According to ML-r2SCAN, Lu5AgS8 (I-4) has an electron m* (∥ c) of 1.09 mₑ.
According to ML-r2SCAN, ordered Ba0.5Ca0.5TiO3 (Pmc21, No. 26) has an electron m* (∥ c) of 1.10 mₑ.
According to ML-r2SCAN, CoFeO3 (R-3, No. 148) has an electron m* (∥ c) of 6.8 mₑ.
At the ML-r2SCAN level, NaV3Bi8Te2O25 (P-1, No. 2) shows an electron m* (∥ c) of 2.02 mₑ.
At the ML-r2SCAN level, LaInTe3 (Pnma) shows an electron m* (∥ c) of 0.75 mₑ.
According to ML-r2SCAN+U, LiFeMoO4 (Pnma, No. 62) has an electron m* (∥ c) of 8.2 mₑ.
According to ML-r2SCAN, Rb2ZnSn (Cmcm) has an electron m* (∥ c) of 0.50 mₑ.
At the ML-r2SCAN level, BaHf2Al2PbO8 (P21, No. 4) shows an electron m* (∥ c) of 1.05 mₑ.
According to ML-r2SCAN+rVV10, Se4H9SrNO3P (P212121, No. 19) has an electron m* (∥ c) of 1.04 mₑ.
According to ML-r2SCAN, TiSn10Pb5O17 (Cm, No. 8) has an electron m* (∥ c) of 0.64 mₑ.
At the ML-r2SCAN+rVV10 level, Ge16H14NiN8 (Pna21) shows an electron m* (∥ c) of 1.36 mₑ.
At the ML-r2SCAN+U level, Mn2VNi3Ge2N3O20 (R-3m) shows an electron m* (∥ c) of 13.5 mₑ.
According to ML-r2SCAN, Y7ScZnO13 (P-1, No. 2) has an electron m* (∥ c) of 0.55 mₑ.
According to ML-r2SCAN, Cs4K3AgF8 (R-3m, No. 166) has an electron m* (∥ c) of 0.59 mₑ.
According to ML-r2SCAN, KRb2Bi9S12Br6 (P21, No. 4) has an electron m* (∥ c) of 1.06 mₑ.
At the ML-r2SCAN+rVV10 level, Ba5MnGeSeS3O3 (P21/c, No. 14) shows an electron m* (∥ c) of 1.16 mₑ.